As15Ge8S77 glass by ML-HSE06 (remark: a learned potential made the glass) -> predicted electronic band gap ignoring tail states 3.0 eV